ML-r2SCAN+rVV10 gives the (100) CuNbVTe₄ surface (P2₁) an E_surf of 0.43 J/m².
ML-DFT-r2SCAN gives the (011) MoBe surface (Cmcm) an E_surf of 3.36 J/m².